Estimates for ideal, clean interfaces

Task: estimate the ML-predicted r2SCAN+rVV10 result for Cmcm ZrGe2(010) on I4/mcm Ir3Si(001).
Answer: work of separation 5.21 J/m²

Q: What does ML-predicted r2SCAN+rVV10 give for Rb2O(100) [Fm-3m] with a Mo5Ge3(100) [I4/mcm] overlayer (remark: this method failed a lab check: work of separation)?
A: The work of separation is 1.54 J/m².

Q: What does ML-predicted r2SCAN+rVV10 give for TiO2(112) [I41/amd] with a Tm(10-10) [P63/mmc] overlayer (remark: this method failed a lab check: work of separation)?
A: The work of separation is 3.11 J/m².

Task: estimate the ML-predicted r2SCAN+rVV10 result for Ta(100) [Im-3m] with a SiTe2(10-10) [P-3m1] overlayer.
Answer: work of separation 3.5 J/m²